compound; method; remark; θ_c [degrees]
film of Al (111) on W2B (101); ML-r2SCAN+rVV10; this method failed a lab check; 0
film of Ca (111) on corundum-type Al2O3 (01−12); ML-r2SCAN+rVV10; this method failed a lab check; 3
Ca(111) on CdF2(110) (fluorite structure); ML-r2SCAN+rVV10; this method failed a lab check; 2
film of CuPd (110) on CaWO4 (112); ML-r2SCAN+rVV10; this method failed a lab check; 128
film of Re (0001) on BeAl2O4 (101); ML-r2SCAN+rVV10; this method failed a lab check; 122
film of Ir (111) on Ta-terminated Ta2N (10−11); ML-r2SCAN+rVV10; this method failed a lab check; 19
Sb(0001) on BaSO4(001) (baryte structure); ML-r2SCAN+rVV10; this method failed a lab check; 103
W(110) on ZrSi2(111) (C49 structure); ML-r2SCAN+rVV10; this method failed a lab check; 87